Calculated results with some random noise added

- HfO2 in Pca21, Zr on Hf's site next to a vacancy of Hf: approximate HSE06 (remark: Zr_Hf–v_Hf(-4) may not be converged; Zr_Hf–v_Hf can rearrange into a lower defect) transition level below conduction band (-2/-4) 4.16 eV